According to ML-r2SCAN meta-GGA, CdZnSi2Sb4 in I-4 has an average electron effective mass of 0.15 m₀.